Rough figures, taken from calculations and perturbed at random

anatase TiO2 (I41/amd), N on O's site next to N on O's site
functional: approximate HSE06
remark: a level of N_O–N_O may be missing
complex binding energy (neutral pair from neutral constituents, positive means attraction): 1.55 eV

HfZrO4 (Pc), W–Y defect pair (W_Hf–Y_Zr), an ordered alloy
functional: approximate HSE06
complex binding energy (E_F at midgap, positive means attraction): 0.42 eV